Ga (010)–WSe$_2$ monolayer interface by ML-r²SCAN+rVV10 → energy per unit area to separate the interface into unrelaxed slabs 0.4 J m⁻²
monolayer arsenene on Pd(100) by ML-r²SCAN+rVV10 → energy per unit area to separate the interface into unrelaxed slabs 2.2 J m⁻²
Au (100)–GaSe monolayer interface by ML-r²SCAN+rVV10 → energy per unit area to separate the interface into unrelaxed slabs 0.6 J m⁻²
Ag (100)–MoTe$_2$ monolayer interface by ML-r²SCAN+rVV10 → energy per unit area to separate the interface into unrelaxed slabs 0.8 J m⁻²
TiN (100)–SnSe monolayer interface by ML-r²SCAN+rVV10 → energy per unit area to separate the interface into unrelaxed slabs 0.8 J m⁻²
Mg (0001)–WSSe monolayer (Se side down) interface by ML-r²SCAN+rVV10 → energy per unit area to separate the interface into unrelaxed slabs 0.4 J m⁻²
monolayer SnSe2 on Ag(110) by ML-r²SCAN+rVV10 → energy per unit area to separate the interface into unrelaxed slabs 1.1 J m⁻²
monolayer GaS on VS2 by ML-r²SCAN+rVV10 → energy per unit area to separate the interface into unrelaxed slabs 0.3 J m⁻²
In (101)–WSe$_2$ monolayer interface by ML-r²SCAN+rVV10 → energy per unit area to separate the interface into unrelaxed slabs 0.4 J m⁻²
Ru (10$\bar{1}$0)–PtSe$_2$ monolayer interface by ML-r²SCAN+rVV10 → energy per unit area to separate the interface into unrelaxed slabs 2.6 J m⁻²
Ru (10$\bar{1}$1)–WSi$_2$N$_4$ monolayer interface by ML-r²SCAN+rVV10 → energy per unit area to separate the interface into unrelaxed slabs 0.6 J m⁻²
VTe$_2$–MoSSe monolayer (Se side down) interface by ML-r²SCAN+rVV10 → energy per unit area to separate the interface into unrelaxed slabs 0.3 J m⁻²
Co (0001)–BiOCl monolayer interface by ML-r²SCAN+rVV10 → energy per unit area to separate the interface into unrelaxed slabs 0.5 J m⁻²
Ag (111)–WSi$_2$N$_4$ monolayer interface by ML-r²SCAN+rVV10 → energy per unit area to separate the interface into unrelaxed slabs 0.4 J m⁻²
NiSi$_2$ (110)–HfSe$_2$ monolayer interface by ML-r²SCAN+rVV10 → energy per unit area to separate the interface into unrelaxed slabs 0.4 J m⁻²
NbC (100)–GaS monolayer interface by ML-r²SCAN+rVV10 → energy per unit area to separate the interface into unrelaxed slabs 0.6 J m⁻²
monolayer Bi2Te3 on Nb(110) by ML-r²SCAN+rVV10 → energy per unit area to separate the interface into unrelaxed slabs 3.5 J m⁻²
Ag (110)–h-BN monolayer interface by ML-r²SCAN+rVV10 → energy per unit area to separate the interface into unrelaxed slabs 0.4 J m⁻²
NiSi$_2$ (111)–BiOI monolayer interface by ML-r²SCAN+rVV10 → energy per unit area to separate the interface into unrelaxed slabs 0.3 J m⁻²
PdBi$_2$–SnSe monolayer interface by ML-r²SCAN+rVV10 → energy per unit area to separate the interface into unrelaxed slabs 0.5 J m⁻²
Mo (110)–Bi$_2$Se$_3$ monolayer interface by ML-r²SCAN+rVV10 → energy per unit area to separate the interface into unrelaxed slabs 4.8 J m⁻²
monolayer GaSe on Fe(110) by ML-r²SCAN+rVV10 → energy per unit area to separate the interface into unrelaxed slabs 1.1 J m⁻²
Cu (111)–MoS$_2$ monolayer interface by ML-r²SCAN+rVV10 → energy per unit area to separate the interface into unrelaxed slabs 1.0 J m⁻²
Ga (010)–MoSi$_2$N$_4$ monolayer interface by ML-r²SCAN+rVV10 → energy per unit area to separate the interface into unrelaxed slabs 0.3 J m⁻²